# Neural-network predictions for known or invented materials (not calculations)

At the ML-r2SCAN meta-GGA level, Sr<sub>4</sub>Ti<sub>3</sub>O<sub>10</sub> in I4/mmm shows an ε<sub>∞</sub> of 5.13.

At the ML-r²SCAN+rVV10 level, a-Si<sub>18.8</sub>Nb<sub>5.9</sub>Al<sub>5.9</sub>Ta<sub>2.3</sub>O<sub>67.1</sub> (remark: a learned potential made the glass) shows a tensile modulus of 66 GPa.

According to ML-r²SCAN+rVV10, Cmcm VB(010) on Fm-3m SrS(100) (remark: this method failed a lab check) has an ideal work of separation of 1.22 J/m2.

At the ML model of a dielectric-dependent hybrid + spin-orbit coupling level, SrSn<sub>0.25</sub>Ti<sub>0.75</sub>O<sub>3</sub>/BaSn<sub>0.25</sub>Ti<sub>0.75</sub>O<sub>3</sub> on NdGaO<sub>3</sub>(001) (remark: this method failed a lab check) shows a conduction band offset (BaSn<sub>0.25</sub>Ti<sub>0.75</sub>O<sub>3</sub> relative to SrSn<sub>0.25</sub>Ti<sub>0.75</sub>O<sub>3</sub>) of -0.21 eV.

At the ML model of the study of a defect (r²SCAN, against HSE06's band edges) level, a Br-for-Se substitution in ZnSe (zinc selenide) in P6<sub>3</sub>mc (remark: further charges may be stable) shows a defect formation energy E<sub>f</sub> (E<sub>F</sub> at midgap, most favorable chemical potentials) of 0.16 eV.

According to ML-HSE06 on a learned potential's paths, O hopping between interstitial positions in AcNiOsO<sub>6</sub> in Pc (ion charge: -2, path: the easiest) has an E<sub>m</sub> of 0.72 eV.

At the ML-r²SCAN+rVV10 level, Ca<sub>3</sub>YAsTe<sub>2</sub>Se in R3m shows a modulus of rigidity (G) of 34.9 GPa.

At the ML-r²SCAN+U level, Sm<sub>3</sub>In<sub>2</sub>Co<sub>2</sub>S<sub>3</sub>O<sub>19</sub> in C2 shows an incompressibility of 129 GPa.

According to ML-HSE06 + spin-orbit coupling, Al<sub>0.3125</sub>Ga<sub>0.6875</sub>As/GaAs<sub>0.75</sub>P<sub>0.25</sub> on GaAs(110) (remark: this method failed a lab check) has a valence band offset (Al<sub>0.3125</sub>Ga<sub>0.6875</sub>As relative to GaAs<sub>0.75</sub>P<sub>0.25</sub>) of -0.10 eV.

According to ML-r2SCAN meta-GGA, Sc<sub>4</sub>ZnRu<sub>7</sub>Sn<sub>4</sub> in P-43m has an E<sub>f</sub> of -0.55 eV atom⁻¹.

According to ML-r²SCAN+rVV10, CdIn<sub>2</sub>SnP<sub>4</sub> in I-42m has an incompressibility of 68 GPa.

At the ML-DD-RSH-CAM level, N vacancy in MgHfWN4 in P4122 (remark: further charges may be stable) shows a transition level ε(+1/0) measured from the VBM of 2.44 eV.

At the ML-HSE06 hybrid DFT level, the (10-12) surface of TiS2 in P63/mmc (from the bulk band edges) shows a valence band maximum below the vacuum level of 6.29 eV.

According to ML-r2SCAN meta-GGA, BaAgAu<sub>3</sub> in Cmcm has a predicted band gap E<sub>g</sub> of 0.00 eV.

According to ML-HSE06 + spin-orbit coupling, Al0.125Ga0.875N/In0.3125Al0.6875N on In0.045Ga0.955N(0001) (remark: this method failed a lab check) has a valence band offset (Al<sub>0.125</sub>Ga<sub>0.875</sub>N relative to In<sub>0.3125</sub>Al<sub>0.6875</sub>N) of -0.05 eV.

According to ML-r²SCAN with HSE06's shift, amorphous Ge20In8Te72 (remark: a learned potential made the glass; this method failed a lab check) has a predicted optical band gap E<sub>g</sub> from the Tauc plot of 0.60 eV.

According to ML-r2SCAN meta-GGA, NiRhSi<sub>2</sub> in P4mm has an E<sub>f</sub> of -0.58 eV atom⁻¹.

At the ML-r2SCAN meta-GGA level, a neutral Zn vacancy defect in ZnCu<sub>3</sub> in Pm-3m (Zn-rich conditions) shows a defect formation enthalpy ΔH<sub>f</sub> of 1.34 eV.

According to ML-r²SCAN+rVV10 with HSE06 band edges, Sb<sub>2</sub>S<sub>3</sub>(100) with a ScGe(010) overlayer (remark: this method failed a lab check) has an n-SBH of 0.34 eV.

At the ML-r²SCAN+rVV10 with HSE06 band edges level, the YF<sub>3</sub>(111) (β-YF3 structure)/Cu<sub>3</sub>Au(111) interface shows an n-SBH of 4.40 eV.

According to ML-HSE06 hybrid DFT, a Si-on-P antisite in BeSiP<sub>2</sub> in I-42d (remark: further charges may be stable) has a transition level ε(+1/0) measured from the VBM of 0.18 eV.

According to ML-r2SCAN meta-GGA, Ra3(AsO4)2 in R-3m has an electron band mass of 0.36 m₀.

At the ML-r2SCAN meta-GGA level, Nb<sub>7</sub>Zn<sub>3</sub>WS<sub>12</sub> in P-3 shows an intrinsic resistivity at 300 K of 166 μΩ·cm.

According to ML-r²SCAN with HSE06's shift, a-Ca<sub>46</sub>Mg<sub>4</sub>O<sub>50</sub> (remark: a learned potential made the glass; this method failed a lab check) has a predicted optical band gap E<sub>g</sub> from the Tauc plot of 4.31 eV.

According to ML-r²SCAN+rVV10, Sn(100) on ScN(001) (rock salt structure) (remark: this method failed a lab check) has an ideal work of separation of 0.85 J/m2.

According to ML-r2SCAN meta-GGA, Sb<sub>2</sub>Ge<sub>2</sub>Se<sub>5</sub> in P-3m1 has a r2SCAN electronic dielectric constant of 28.2.

According to ML-r2SCAN meta-GGA, ZrRu6Ga5 in Cmmm has a modulus of rigidity (G) of 98 GPa.

At the ML model of the study of adsorption in HSE06+D4 (starting from r²SCAN+rVV10's structures) level, the (110) facet of La<sub>10</sub>O<sub>19</sub> in P4<sub>2</sub>/n shows a S* adsorption energy ΔE<sub>ads</sub> (hybrid DFT, HSE06+D4) of -0.67 eV.

At the ML-r2SCAN meta-GGA level, the a-SiO<sub>2</sub>/a-HfO<sub>2</sub> interface with Tc–Nb oxide interlayer (cation ratio 75:25) (remark: a learned potential made the glass; this method failed a lab check; the HfO2 is largely crystalline) shows a threshold voltage shift ΔV<sub>th</sub> of -0.192 V.

At the ML-r2SCAN meta-GGA level, Ta3WH4 in Pm shows a modulus of rigidity (G) of 85 GPa.

According to ML-r2SCAN meta-GGA, PdCu5Si6 in Cmmm has a plasma energy ħω_p of 5.79 eV.

At the ML-r2SCAN meta-GGA level, the (112) facet of SrMgGa<sub>3</sub> in I-4m2 shows a work function φ of 3.73 eV.